Machine-learning estimates, not calculations

Formula  Case  Method  Remark  Result
rutile (titania)  complex of substitutional aluminum on the titanium site and substitutional beryllium on the titanium site  estimated HSE06  shallow levels aren't counted  ε(+/−) − Ev 0.5 eV
beta-gallia  complex of substitutional barium on the gallium site and a gallium interstitial  ML-HSE06  shallow levels aren't counted  ε(2+/0) − Ev 4.04 eV
hexagonal boron nitride  complex of substitutional tin on the boron site and an interstitial chromium atom  ML-predicted HSE06  shallow levels aren't counted  ε(3+/2+) − Ev 0.69 eV
ZB gallium(III) arsenide  complex of substitutional fluorine on the arsenic site and substitutional molybdenum on the gallium site  ML-estimated HSE06  shallow levels aren't counted  ε(+/0) − Ev 0.82 eV